Calculated results with some random noise added

* Hf0.5Zr0.5O2 in hafnia's polar orthorhombic form, with Hf and Zr in alternate (001) planes, nearest-neighbour configuration of O at an interstitial site and O at an interstitial site: approximate HSE06 (remark: O_i–O_i(-4) may not be converged) binding energy for E_F pinned at the conduction band's bottom 0.9 eV
* 4H-SiC, single Ge atom replacing Si and the P-on-Si substitution side by side: approximate HSE06 binding energy for all-neutral constituents 0.46 eV
* monoclinic HfO2 (P21/c), F on the O sublattice directly beside substitutional Si on the Hf site: approximate HSE06 binding energy (Fermi level at the host's own trapped hole's level) -0.07 eV
* bixbyite Y2O3, complex of a Ge_Y substitution and a vacancy on the yttrium site: approximate HSE06 (remark: the host may rearrange around Ge_Y–v_Y(0)) neutral complex dissociation energy 3.35 eV
* silicon, nearest-neighbour configuration of the Ge_Si substitutional defect and an extra Si atom between lattice sites: approximate HSE06 neutral-state association energy -0.16 eV
* monoclinic ZrO2 (P21/c), Al on Zr's site next to C on O's site: approximate HSE06 complex binding energy for total charge +1 2.04 eV
* zinc-blende GaAs, Mg on Ga's site next to a vacancy of Ga: approximate HSE06 (remark: Mg_Ga–v_Ga(0) can rearrange into a lower defect; the host may rearrange around Mg_Ga–v_Ga(0); Mg_Ga–v_Ga can rearrange into a lower defect; v_Ga can rearrange into a lower defect) binding energy in the neutral charge state 0.86 eV
* SiGe, ordered as zinc blende (the real alloy is random), antimony in place of one silicon atom beside a carbon atom occupying a silicon site: approximate HSE06 (remark: C_Si–Sb_Si(+1) can rearrange into a lower defect; C_Si(0) can rearrange into a lower defect) binding energy for all-neutral constituents -0.48 eV
* α-Al2O3, Zn on Al's site next to Zr on Al's site: approximate HSE06 binding energy (positive if they attract) (Zn_Al(-1) + Zr_Al(0) → Zn_Al–Zr_Al(-1)) 0.38 eV
* α-GaN, complex of a Ge_Ga substitution and Li on the Ga site: approximate HSE06 binding energy in the neutral charge state 3.16 eV
* crystalline InGaZnO4, with Ga and Zn ordered in rows, Li at a Zn site beside an Al atom occupying a Zn site: approximate HSE06 charge-neutral pair binding energy 2.81 eV
* rhombohedral LaAlO3, magnesium in place of one aluminum atom paired with a nitrogen atom occupying an oxygen site: approximate HSE06 stabilization energy of the pair in Mg_Al(-1) + N_O(-1) → Mg_Al–N_O(-2) -0.5 eV
* wurtzite AlN, substitutional O on the N sublattice next to a N atom at an interstitial site: approximate HSE06 (remark: O_N–N_i(+3) is lower with its parts further apart; the host may rearrange around O_N–N_i(+3)) charge-conserving binding energy for O_N(+1) + N_i(+2) → O_N–N_i(+3) -1.62 eV
* alpha-quartz SiO2 (P3221), substitutional S on the O site paired with C at a site normally held by O at nearest-neighbour distance: approximate HSE06 (remark: C_O–S_O(-2) has rearranged away from the named sites) binding energy associated with C_O(-2) + S_O(0) → C_O–S_O(-2) 1.84 eV